Predictions of a model fitted to DFT for possibly hypothetical materials:

Na3Mn2Cl8 (R-3m) by ML-HSE -> estimated bandgap 0.00 eV
Tl2CdBr3F (Immm) by ML-HSE -> estimated bandgap 3.39 eV